crystal  symmetry  case  method  result
manganese fluorosilicate  R-3c  at 300 K  ML-DFT-r2SCAN  isotopically pure lattice thermal conductivity 4 W/(m K)
In2Ga6Sb3As5  Pna2_1  -  ML-r2SCAN+rVV10  mean lattice thermal conductivity with one isotope of each element at 300 K by the Boltzmann equation in r2SCAN 13 W/(m K)
BaLaAgTe2S  P21/m  at 300 K  ML-r2SCAN+rVV10  isotopically pure lattice thermal conductivity 1.5 W/(m K)
LaAl2Sb3  Cc  -  ML-r2SCAN+rVV10  mean lattice thermal conductivity with one isotope of each element at 300 K by the Boltzmann equation in r2SCAN 2.3 W/(m K)
ScIrSeS2  Pnma  temperature: 300  ML-DFT-r2SCAN  mean lattice thermal conductivity with one isotope of each element at 300 K by the Boltzmann equation in r2SCAN 7 W/(m K)
calcium mercury iodide (CaHgI4)  I4_1/a  -  ML-r2SCAN+rVV10  mean lattice thermal conductivity with one isotope of each element at 300 K by the Boltzmann equation in r2SCAN 0.30 W/(m K)
lithium scandate  P2_1/c  at 300 K  ML-DFT-r2SCAN  isotopically pure lattice thermal conductivity 8 W/(m K)
SrLa4Si3O13  P6_3  -  ML-DFT-r2SCAN  mean lattice thermal conductivity with one isotope of each element at 300 K by the Boltzmann equation in r2SCAN 1.7 W/(m K)
MgAl2HgSe5  C2/m  at 300 K  ML-DFT-r2SCAN  isotopically pure lattice thermal conductivity 1.2 W/(m K)
gadolinium silver oxide (GdAg2O4)  C2/c  at 300 K  ML-DFT-r2SCAN  isotopically pure lattice thermal conductivity 11 W/(m K)
magnesium bismuth oxide (MgBi2O4)  C2/m  -  ML-r2SCAN+rVV10  mean lattice thermal conductivity with one isotope of each element at 300 K by the Boltzmann equation in r2SCAN 4 W/(m K)
Ba3BiAs  Pnma  at 300 K  ML-DFT-r2SCAN  isotopically pure lattice thermal conductivity 0.6 W/(m K)
Cs2AgAlAs2  P42/m  at 300 K  ML-r2SCAN+rVV10  isotopically pure lattice thermal conductivity 0.9 W/(m K)
Be7GeN6  P-4m2  temperature: 300  ML-DFT-r2SCAN  mean lattice thermal conductivity with one isotope of each element at 300 K by the Boltzmann equation in r2SCAN 27 W/(m K)
Al3AgSnTe2S4  Pmn2_1  at 300 K  ML-DFT-r2SCAN  isotopically pure lattice thermal conductivity 1.2 W/(m K)
Zn2Si2SbP3  C2  at 300 K  ML-DFT-r2SCAN  isotopically pure lattice thermal conductivity 20 W/(m K)
Cu2CdGeTe4  P-1  at 300 K  ML-r2SCAN+rVV10  isotopically pure lattice thermal conductivity 4 W/(m K)
Cs2LiInAs2  Ibam  at 300 K  ML-r2SCAN+rVV10  isotopically pure lattice thermal conductivity 1.6 W/(m K)
actinium beryllium oxide (Ac4Be3O9)  I2_13  temperature: 300  ML-DFT-r2SCAN  mean lattice thermal conductivity with one isotope of each element at 300 K by the Boltzmann equation in r2SCAN 1.3 W/(m K)
terbium nickel tin oxide (Tb2NiSnO6)  P2_1/c  at 300 K  ML-r2SCAN+U  isotopically pure lattice thermal conductivity 5 W/(m K)
Ga2HgO4  P-3m1  temperature: 300  ML-DFT-r2SCAN  mean lattice thermal conductivity with one isotope of each element at 300 K by the Boltzmann equation in r2SCAN 8 W/(m K)
ordered Mg0.5Hg0.5Te  R3m  -  ML-DFT-r2SCAN  mean lattice thermal conductivity with one isotope of each element at 300 K by the Boltzmann equation in r2SCAN 1.7 W/(m K)
yttrium zinc platinum oxide (Y2ZnPtO6)  P2_1/c  -  ML-DFT-r2SCAN  mean lattice thermal conductivity with one isotope of each element at 300 K by the Boltzmann equation in r2SCAN 5 W/(m K)
potassium rubidium osmium oxide (K2Rb2OsO4)  P-1  at 300 K  ML-DFT-r2SCAN  isotopically pure lattice thermal conductivity 0.9 W/(m K)
Cs2SrO2  Ibam  at 300 K  ML-DFT-r2SCAN  isotopically pure lattice thermal conductivity 1.0 W/(m K)
cesium cerium chloride (Cs2CeCl8)  C2/m  at 300 K  ML-r2SCAN+rVV10  isotopically pure lattice thermal conductivity 0.5 W/(m K)
barium calcium oxide (Ba2CaO3)  Immm  at 300 K  ML-DFT-r2SCAN  isotopically pure lattice thermal conductivity 2.5 W/(m K)
Bi2YSe4Cl  C2/m  -  ML-r2SCAN+rVV10  mean lattice thermal conductivity with one isotope of each element at 300 K by the Boltzmann equation in r2SCAN 1.1 W/(m K)
Na2MnSiO4(CO3)  P2_1/m  at 300 K  ML-r2SCAN+U  isotopically pure lattice thermal conductivity 2.4 W/(m K)
CsZnCrTe3  P21/m  at 300 K  ML-r2SCAN+rVV10  isotopically pure lattice thermal conductivity 1.5 W/(m K)
gallium telluride  R3m  at 300 K  ML-r2SCAN+rVV10  isotopically pure lattice thermal conductivity 13 W/(m K)
strontium manganese hydride (Sr3MnH7)  P4/mbm  temperature: 300  ML-DFT-r2SCAN  mean lattice thermal conductivity with one isotope of each element at 300 K by the Boltzmann equation in r2SCAN 5 W/(m K)